ML estimates

## Pr2Pt2O7 (Fd-3m, no. 227)
ML-r²SCAN+rVV10 results
shear modulus: 87 GPa

## AlGaAs (Al fraction 0.1875)/Al0.125Ga0.875As0.75P0.25 heterojunction on GaAs(110)
ML-HSE06 + SOC results
remark: this method failed a lab check
electron barrier from the first layer into the second: 0.03 eV

## P4_2/mnm RuO2(101)/Cmcm MgTi2O5(001) contact
ML-r²SCAN+rVV10 with HSE06 band edges results
remark: this method failed a lab check
electron barrier: 1.83 eV

## Fm-3m CoO(100)/R-3m Bi2Se3(0001) interface
ML-r²SCAN+rVV10 with HSE06 band edges results
valence offset (film less substrate): 0.24 eV

## K3Nb8CdNi7Ag21O40 (C2/c, no. 15)
ML-r²SCAN+U and HSE06 results
static dielectric constant: 14.1

## Ca5ZnO6 (C2/m, no. 12), Li-for-Zn substitution (Li_Zn)
ML-DD-RSH-CAM results
remark: further charges may be stable
transition level above valence band (0/-1): 1.54 eV

## Pt3Ir deposited on amorphous HfO2
ML-DFT-r2SCAN results
remark: a learned potential made the glass
unrelaxed work of separation: 1.56 J/m²

## Ta5Co8Ge3 (Pm-3m, no. 221)
ML-DFT-r2SCAN results
shear modulus: 86 GPa